Neural-network predictions for possibly hypothetical materials (not simulated directly):

crystal & functional & remark & work per unit area to separate the interface into two free surfaces [J/m^2] \\
\hline
Cmcm YGe3(010) on R-3m CdCN2(11-20) & ML-r2SCAN+rVV10 & this method failed a lab check & 1.71 \\
pyrochlore La$_{2}$Zr$_{2}$O$_{7}$(110) on top of InSe(0001) [P$\bar{6}$m2] & ML-r2SCAN+rVV10 & this method failed a lab check & 0.25 \\
hexagonal Nb$_{3}$Te$_{4}$(10$\bar{1}$0) on top of HoAs(110) [F$\bar{4}$3m] & ML-r2SCAN+rVV10 & this method failed a lab check & 1.04 \\
orthorhombic CaTiO$_{3}$(100) on top of cubic Ge(110), coincidence cell 2 & ML-r2SCAN+rVV10 & this method failed a lab check & 1.13 \\
bcc V(110) on top of tetragonal SnO$_{2}$(110) & ML-r2SCAN+rVV10 & this method failed a lab check & 3.88 \\
cubic Laves phase ScNi$_{2}$(100) on top of tetragonal BaSe$_{3}$(100) & ML-r2SCAN+rVV10 & this method failed a lab check & 3.28 \\
scheelite-type ZrGeO$_{4}$(001) on top of monoclinic TaON(100) & ML-r2SCAN+rVV10 & this method failed a lab check & 2.47 \\
rhombohedral PdCoO$_{2}$(01$\bar{1}$2) on top of hexagonal AlN(10$\bar{1}$0) & ML-r2SCAN+rVV10 & this method failed a lab check & 1.92 \\
tetragonal CuAlS$_{2}$(101) on top of tetragonal ZnSnAs$_{2}$(110), coincidence cell 2 & ML-r2SCAN+rVV10 & this method failed a lab check & 0.74 \\
hexagonal LiPd(10$\bar{1}$1) on top of cubic PbTe(110) & ML-r2SCAN+rVV10 & this method failed a lab check & 1.39 \\
rhombohedral Zr$_{3}$O(0001) on top of tetragonal PdSe(100) & ML-r2SCAN+rVV10 & this method failed a lab check & 3.81 \\
P63/mcm Ti5Si3(10-10) on P63mc CdBr2(0001) [4H polytype] & ML-r2SCAN+rVV10 & this method failed a lab check & 1.08 \\
P63/mmc AuSn(10-10) on P2/c ZnWO4(110) & ML-r2SCAN+rVV10 & this method failed a lab check & 0.52 \\
tetragonal TiAl$_{3}$(101) on top of β-Ta$_{2}$N(0001) & ML-r2SCAN+rVV10 & this method failed a lab check & 4.58 \\
cubic NaF(100) on top of tetragonal Nd$_{2}$O$_{2}$Te(101) & ML-r2SCAN+rVV10 & this method failed a lab check & 0.58 \\
cubic NaCl(100) on top of Al$_{4}$C(010) [Cm] & ML-r2SCAN+rVV10 & this method failed a lab check & 0.38 \\
β-MoTe$_{2}$(001) on top of trigonal CaCd$_{2}$As$_{2}$(0001) & ML-r2SCAN+rVV10 & this method failed a lab check & 0.49 \\
orthorhombic Bi$_{2}$TeO$_{6}$(010) on top of tetragonal Zr$_{3}$GeO$_{8}$(001) & ML-r2SCAN+rVV10 & this method failed a lab check & 2.24 \\
rhombohedral CdCl$_{2}$(0001) on top of monoclinic TaSb$_{2}$(001), coincidence cell 3 & ML-r2SCAN+rVV10 & this method failed a lab check & 0.55 \\
cubic ScF$_{3}$(100) on top of α-SrBr$_{2}$(001) & ML-r2SCAN+rVV10 & this method failed a lab check & 0.72 \\
Pm-3n Nb3Au(100) on I41/amd In2S3(001) & ML-r2SCAN+rVV10 & this method failed a lab check & 2.60 \\
R-3m CaGa2As2(11-20) on Fm-3m HfB12(100) & ML-r2SCAN+rVV10 & this method failed a lab check & 1.84 \\
monoclinic BiScO$_{3}$(010) on top of hexagonal AlN(10$\bar{1}$0) & ML-r2SCAN+rVV10 & this method failed a lab check & 2.60 \\
cubic RuAl(100) on top of CsCl-type SmRh(111) & ML-r2SCAN+rVV10 & this method failed a lab check & 4.49 \\